Approximate values from a learned model (not simulated directly)

Task: estimate the ML-r2SCAN+rVV10 shifted to the HSE06 gap result for triclinic C14Li14CdBr2N2O4 (#2).
Answer: maximum theoretical PV efficiency for a 0.5-micrometer-thick absorber (direct absorption only) 5 %

Q: What does ML-r2SCAN+rVV10 shifted to the HSE06 gap give for monoclinic Li2ICl3 (#15)?
A: The maximum theoretical PV efficiency for a 0.5-micrometer-thick absorber (direct absorption only) is 3 %.

Task: estimate the ML-r2SCAN+rVV10 shifted to the HSE06 gap result for Tl3Sr2PaS6 (C2/m).
Answer: maximum theoretical PV efficiency for a 0.5-micrometer-thick absorber (direct absorption only) 3 %

Q: What does ML-r2SCAN shifted to the HSE06 gap give for NaLaGeO4 (Pnma)?
A: The maximum theoretical PV efficiency for a 0.5-micrometer-thick absorber (direct absorption only) is 0 %.

Q: What does ML-r2SCAN+rVV10 shifted to the HSE06 gap give for tetragonal Fr6K3Rb3Li4Tl2Br18 (#81)?
A: The maximum theoretical PV efficiency for a 0.5-micrometer-thick absorber (direct absorption only) is 0 %.

Q: What does ML-r2SCAN+rVV10 shifted to the HSE06 gap give for CsTlCoBr4 (P21/m)?
A: The maximum theoretical PV efficiency for a 0.5-micrometer-thick absorber (direct absorption only) is 0 %.

Q: What does ML-r2SCAN+rVV10 shifted to the HSE06 gap give for Ba9Br4N3Cl3F2 (P21/c)?
A: The maximum theoretical PV efficiency for a 0.5-micrometer-thick absorber (direct absorption only) is 8 %.

Q: What does ML-r2SCAN shifted to the HSE06 gap give for monoclinic AlAgGe2Bi2O9 (#15)?
A: The maximum theoretical PV efficiency for a 0.5-micrometer-thick absorber (direct absorption only) is 0 %.

Task: estimate the ML-r2SCAN shifted to the HSE06 gap with spin–orbit coupling result for monoclinic BaPbLa2Ga2O8 (#10).
Answer: maximum theoretical PV efficiency for a 0.5-micrometer-thick absorber (direct absorption only) 0 %

Q: What does ML-r2SCAN shifted to the HSE06 gap give for Ba4GdY3Ag4S12 (C2)?
A: The maximum theoretical PV efficiency for a 0.5-micrometer-thick absorber (direct absorption only) is 5 %.

Task: estimate the ML-r2SCAN+U+rVV10 shifted to the HSE06 gap result for rhombohedral HgAgCoBr4 (#160).
Answer: maximum theoretical PV efficiency for a 0.5-micrometer-thick absorber (direct absorption only) 5 %

Q: What does ML-r2SCAN shifted to the HSE06 gap give for trigonal Ra3Si6O9N4 (#143)?
A: The maximum theoretical PV efficiency for a 0.5-micrometer-thick absorber (direct absorption only) is 0 %.

Q: What does ML-r2SCAN shifted to the HSE06 gap give for SrCaYTaO6 (C2/m)?
A: The maximum theoretical PV efficiency for a 0.5-micrometer-thick absorber (direct absorption only) is 0 %.

Q: What does ML-r2SCAN shifted to the HSE06 gap give for MnTa2Co3Sb3 (Cc)?
A: The maximum theoretical PV efficiency for a 0.5-micrometer-thick absorber (direct absorption only) is 22 %.

Q: What does ML-r2SCAN+rVV10 shifted to the HSE06 gap give for C21H40Cl8O11 (P1)?
A: The maximum theoretical PV efficiency for a 0.5-micrometer-thick absorber (direct absorption only) is 0 %.

Task: estimate the ML-r2SCAN+rVV10 shifted to the HSE06 gap result for K4NpZn2Se2Br10 (I-42m).
Answer: maximum theoretical PV efficiency for a 0.5-micrometer-thick absorber (direct absorption only) 21 %

Task: estimate the ML-r2SCAN+rVV10 shifted to the HSE06 gap result for orthorhombic LiNaHgSe2 (#67).
Answer: maximum theoretical PV efficiency for a 0.5-micrometer-thick absorber (direct absorption only) 5 %

Task: estimate the ML-r2SCAN shifted to the HSE06 gap result for orthorhombic Li2CuAuF7 (#74).
Answer: maximum theoretical PV efficiency for a 0.5-micrometer-thick absorber (direct absorption only) 0 %

Q: What does ML-r2SCAN+rVV10 shifted to the HSE06 gap give for orthorhombic CsHo2Ag3Te5 (#63)?
A: The maximum theoretical PV efficiency for a 0.5-micrometer-thick absorber (direct absorption only) is 17 %.

Q: What does ML-r2SCAN+rVV10 shifted to the HSE06 gap give for tetragonal Al4SnO7 (#115)?
A: The maximum theoretical PV efficiency for a 0.5-micrometer-thick absorber (direct absorption only) is 0 %.

Task: estimate the ML-r2SCAN+U shifted to the HSE06 gap result for monoclinic Li2Mg2TiGeO6 (#6).
Answer: maximum theoretical PV efficiency for a 0.5-micrometer-thick absorber (direct absorption only) 2 %

Task: estimate the ML-r2SCAN+rVV10 shifted to the HSE06 gap result for monoclinic C12H18N6O (#15).
Answer: maximum theoretical PV efficiency for a 0.5-micrometer-thick absorber (direct absorption only) 0 %

Task: estimate the ML-r2SCAN shifted to the HSE06 gap result for KCa3AlBi2O9 (P1).
Answer: maximum theoretical PV efficiency for a 0.5-micrometer-thick absorber (direct absorption only) 9 %

Task: estimate the ML-r2SCAN shifted to the HSE06 gap result for Ti3Sb2(PSe4)6 (R3).
Answer: maximum theoretical PV efficiency for a 0.5-micrometer-thick absorber (direct absorption only) 25 %

Q: What does ML-r2SCAN+U shifted to the HSE06 gap give for monoclinic WV2O6 (#12)?
A: The maximum theoretical PV efficiency for a 0.5-micrometer-thick absorber (direct absorption only) is 21 %.

Q: What does ML-r2SCAN shifted to the HSE06 gap give for triclinic BaZnPtWO6 (#2)?
A: The maximum theoretical PV efficiency for a 0.5-micrometer-thick absorber (direct absorption only) is 3 %.

Task: estimate the ML-r2SCAN shifted to the HSE06 gap with spin–orbit coupling result for BaPo (Fm-3m).
Answer: maximum theoretical PV efficiency for a 0.5-micrometer-thick absorber (direct absorption only) 23 %

Q: What does ML-r2SCAN+U shifted to the HSE06 gap give for Ba5Cr3O13 (P21)?
A: The maximum theoretical PV efficiency for a 0.5-micrometer-thick absorber (direct absorption only) is 16 %.

Q: What does ML-r2SCAN+rVV10 shifted to the HSE06 gap give for triclinic S4H10Cl4Na2O7 (#2)?
A: The maximum theoretical PV efficiency for a 0.5-micrometer-thick absorber (direct absorption only) is 0 %.

Task: estimate the ML-r2SCAN+rVV10 shifted to the HSE06 gap result for Si11H12ClF3N2O2RuS (P-1).
Answer: maximum theoretical PV efficiency for a 0.5-micrometer-thick absorber (direct absorption only) 1 %

Q: What does ML-r2SCAN+rVV10 shifted to the HSE06 gap give for LiCa2SbCl8 (P2/m)?
A: The maximum theoretical PV efficiency for a 0.5-micrometer-thick absorber (direct absorption only) is 0 %.

Q: What does ML-r2SCAN shifted to the HSE06 gap give for Na2SnO2 (R3m)?
A: The maximum theoretical PV efficiency for a 0.5-micrometer-thick absorber (direct absorption only) is 3 %.